ML estimates for known or invented materials.

CsAg2LiBr8 (space group P-1); ML-r2SCAN+rVV10; formation energy per atom including spin-orbit coupling -0.76 eV/atom
PdNiAg2 (space group P6_3/mmc); ML-r2SCAN; formation energy per atom including spin-orbit coupling 0.11 eV/atom
Ta2B2RhAu3 (space group R3m); ML-r2SCAN; formation energy per atom including spin-orbit coupling -0.35 eV/atom
ZrNi2Sn6Pd2 (space group Immm); ML-r2SCAN; formation energy per atom including spin-orbit coupling -0.28 eV/atom
MnAl2As2(PO4)6 (space group R-3); ML-r2SCAN+U; formation energy per atom including spin-orbit coupling -2.38 eV/atom
C6H8GdNO9S (space group P-1); ML-r2SCAN+rVV10; formation energy per atom including spin-orbit coupling -1.05 eV/atom
YMnSnTe3 (space group Pnma); ML-r2SCAN+rVV10; formation energy per atom including spin-orbit coupling -0.85 eV/atom
LiSr2BiO (space group P4/mmm); ML-r2SCAN+rVV10; formation energy per atom including spin-orbit coupling -1.78 eV/atom